Formula & Symmetry & System & Functional & Surface energy per unit area [J/m²] \\
\hline
Ta2Nb2In & C2/m & (31-2) surface & ML-r2SCAN & 2.03 \\
Ta$_5$CrMo$_3$Se$_{16}$ & R3m, rhombohedral & (0001) slab & ML-r²SCAN+D4 & 0.14 \\
ThFe$_4$Si & P3m1, trigonal & (10-13) slab & ML-r2SCAN & 1.82 \\
Rb$_3$Ag$_9$As$_4$O$_{16}$ & P4/m, tetragonal & (1 2 1) slab & ML-r2SCAN & 0.46 \\
Ca$_8$In$_{12}$O$_{25}$(O$_2$) & R3m, rhombohedral & (10-14) slab & ML-r2SCAN & 1.08 \\
SrZnIn3 & Cmcm & (001) surface & ML-r2SCAN & 0.74 \\
TbSe$_2$ & P4/nmm, tetragonal & (0 0 1) slab & ML-r²SCAN+rVV10 & 0.62 \\
CO$_2$ & P2$_1$/m, monoclinic & (1 1 1) slab & ML-r²SCAN+rVV10 & 0.12 \\
LiBiO$_3$ & Pccn, orthorhombic & (1 1 0) slab & ML-r2SCAN & 0.88 \\
Ba$_3$MgO$_4$ & P2$_1$/c, monoclinic & (1 0 0) slab & ML-r²SCAN+rVV10 & 0.73 \\
Sn3GeO6 & R3 & (11-20) surface & ML-r2SCAN & 0.58 \\
CaSiN$_2$ & I-42d, tetragonal & (1 1 0) slab & ML-r²SCAN+rVV10 & 1.91 \\